## Tb2Sc6Se3O9 (space group C2, no. 5)
ML-DFT-HSE06 results
remark: 4f levels left out
estimated direct gap Eg^dir: 3.10 eV